Approximate values from a learned model

We ran ML-r2SCAN+rVV10 with HSE06 band edges on a rhombohedral MgPSe3(0001)/rhombohedral Al2O3(01-12) stack, fit 3 and found that its VBO (MgPSe3 − Al2O3) is 1.38 eV.
When a (21-31)-oriented surface of hexagonal yttrium palladium tin germanide Y3PdSn3Ge2 in P-62m is calculated with ML-r2SCAN, the surface formation energy is 0.74 J/m^2.
We ran ML-r2SCAN on a (111)-oriented surface of monoclinic zinc platinum zirconium oxide Zn2PtZr2O8 in C2/m and found that its surface formation energy is 1.12 J/m^2.
When Pb(111)/Y-terminated YB2(11−21) (aluminium diboride structure) is calculated with ML-r2SCAN+rVV10 (remark: this method failed a lab check), the work of separation W_sep is 1.46 J/m^2.
We ran ML-r2SCAN+U+rVV10 on tetragonal NaSc5Au2N4O5 in I4/m and found that its formation energy per atom is -2.19 eV per atom.
When Sc on Be's site in Cu2BeSnSe4 in I-4 is calculated with ML-r2SCAN with HSE06 band edges (remark: further charges may be stable), the donor level (+/0) above Ev is 1.17 eV.
When rhombohedral sodium hafnium sulfide NaHfS2 in R-3m is calculated with ML-PBEsol, the intrinsic resistivity at 300 K is 45.3 micro-ohm cm.
When amorphous Hf52Mg36Al12 oxynitride with 22% N is calculated with ML-r2SCAN+rVV10 (remark: a learned potential made the glass), the mass density (ρ) is 7.16 g/cm³.